ML estimates for possibly hypothetical materials (not calculations).

formula & symmetry & case & functional & remark & result \\
\hline
ordered K$_{0.25}$Li$_{0.75}$O & C2/m & - & ML-r2SCAN & - & B$_{0}$ 54 GPa \\
CoReB4 & Pbam & (010) surface & ML-r2SCAN & - & surface energy 3.02 J/m² \\
molybdenum silicide (Mo$_{9}$Si) & R$\bar{3}$m & - & ML-r2SCAN & - & electrical resistivity at 300 K 27.3 micro-ohm cm \\
KBr(001) covered by Pd(001) & - & - & ML-r2SCAN+rVV10 & this method failed a lab check & work of separation 0.66 J/m² \\